Output of a DFT surrogate for real and hypothetical materials (not calculations):

[ML-r2SCAN meta-GGA] CaHSbZn in R3̄m: effective hole mass = 0.313 mₑ